A machine-learned model estimated all of the following values to approximate the stated functional; they are not calculations or measurements. Some random noise has been added.

The E_b (> 0 is attractive) for neutral pair from neutral constituents that surrogate HSE06 assigns to the complex formed by a Sc substitutional on Ti and an Ag substitutional on Ti (Sc_Ti–Ag_Ti) in anatase TiO2 is about -0.4 eV.
The short answer is that the surrogate HSE06 Eb (neutral pair from neutral constituents, positive = bound) for a substitutional Br impurity at the F site complexed with a substitutional Al impurity at the Ca site (Br_F–Al_Ca) in cubic CaF2 (Fm-3m) is 0.85 eV.
We report the surrogate HSE06 binding energy (positive if they attract) (between neutral defects) for a nearest-neighbor P_O–Sc_N pair in sinoite (disilicon dinitride oxide) as 1.9 eV.
Modelling interstitial vanadium next to interstitial Zn in HfSiO4 (I41/amd) with surrogate HSE06, one finds that the E_b (neutral defects, positive if bound) is 0.05 eV.
With surrogate HSE06, the pairing energy for neutral defects (positive = bound) for the (W_i–V_F) defect complex in fluorite CaF2 is 0.5 eV.
With exchange and correlation described by surrogate HSE06, the complex binding energy (energy released on pairing) for neutral defects for a pair made of Mg replacing Ga and a Pd interstitial defect in cubic gallium arsenide is about 1.7 eV.
Within the surrogate HSE06 approximation, the binding energy (energy cost of separating the pair) for neutral pair from neutral constituents for O on As's site next to P on As's site in cubic BAs (F-43m) takes the value 0.6 eV.
In surrogate HSE06, the binding energy of the complex for neutral defects (isolated defects minus complex) associated with nickel at an interstitial site complexed with cadmium at the magnesium position in MgO (magnesium monoxide) (Fm$\bar{3}$m, no. 225) is about 1.11 eV.
For the Zn–N complex (Zn_Ce–N_i) in ceria (CeO2) (Fm-3m), we find the surrogate HSE06 pair binding energy (energy cost of separating the pair) for neutral pair from neutral constituents to be about 2.03 eV.
Property: association energy (neutral pair from neutral constituents, isolated defects minus complex); system: the (V_Zn–Ru_Zn) defect complex in zinc-blende ZnTe; surrogate HSE06 value: about 2.02 eV.
